1L phosphorene contacted by Mo(111)
functional: ML-r2SCAN+rVV10 with HSE06 band edges
remark: this method failed a lab check
E_c − E_F at the interface: 0.8 eV

La4Ni2In5 (space group P2/m), (001) surface
functional: ML-r2SCAN meta-GGA
work function φ: 3.5 eV

Nb3SbTe3(0001) (space group P63/m, No. 176)
functional: ML-r2SCAN meta-GGA
work function φ: 4.5 eV

RhSTe4 (space group Cm)
functional: ML-r2SCAN+rVV10
G: 17 GPa